ML estimates

Formula	Space group	System	Theory	Remark	Result
Tl$_{2}$HfF$_{6}$	P$\bar{3}$m1	-	ML-r²SCAN	-	rigidity modulus 10.8 GPa
orthorhombic P(010)/cubic C(111) interface, fit 3	-	-	ML-r²SCAN+rVV10	this method failed a lab check	work of separation 2.46 J/m^2
ZnGa$_{2}$GeN$_{4}$	I$\bar{4}$2m	substitutional O on the N site (O$_{N}$)	ML-DD-RSH-CAM	further charges may be stable	acceptor level (0/-) above E$_{v}$ 3.80 eV
CsAg3HfSe4	P21/m	-	ML-r²SCAN+rVV10	-	isotopically pure average lattice thermal conductivity at 300 K (r2SCAN, BTE) 0.35 W/m-K
ScZr$_{4}$Zn$_{5}$	P4/mmm	-	ML-r²SCAN	-	rigidity modulus 48.1 GPa
CaGa$_{2}$Al	Pnma	(112) facet	ML-r²SCAN	-	DFT-r2SCAN adsorption energy of atomic fluorine -2.23 eV
amorphous TeO$_{2}$–SiO$_{2}$–La$_{2}$O$_{3}$ (79.2 mol% TeO$_{2}$, 16.7 mol% SiO$_{2}$, 4.2 mol% La$_{2}$O$_{3}$)	-	-	ML-r²SCAN with HSE06's shift	a learned potential made the glass; this method failed a lab check	predicted Tauc gap energy E$_{T}$ 3.70 eV
NaBiO2	P-1	(-212) surface	ML-r²SCAN+rVV10	-	E$_{vac}$ − E$_{VBM}$ 4.56 eV
Mg$_{3}$Ni$_{3}$MnO$_{8}$	C2/c	-	ML-HSE	-	ε$_{inf}$ 4.31
Gd$_{2}$Ni$_{2}$O$_{5}$	R32	-	ML-r²SCAN, quasi-harmonic to first order	-	α$_{V}$/3 at 300 K (r2SCAN) 7.5 ppm/K
SrZnSnSe$_{4}$	Ama2	-	ML-r²SCAN+rVV10	-	electron effective mass m* 0.46 m_0
interface of InGaN (6.25% In) with AlGaN (81.25% Al) grown on AlN(0001)	-	-	ML-HSE06+SOC	this method failed a lab check	ΔE$_{v}$ (first layer relative to the second layer) 0.91 eV
Sc2InSi	Amm2	-	ML-r²SCAN	-	rigidity modulus 51 GPa
MnCo$_{3}$GeB	P6/mmm	-	ML-r²SCAN	-	rigidity modulus 89 GPa
1L-phosphorene supported on Al(111)	-	-	ML-r²SCAN+rVV10 with HSE06 band edges	this method failed a lab check	Φ$_{Bn}$ 0.41 eV
amorphous Ge$_{7}$As$_{38}$Te$_{49}$S$_{6}$ (at.%)	-	-	ML-r²SCAN+D3	a learned potential made the glass	formation energy per atom (ΔE$_{f}$) 0.09 eV per atom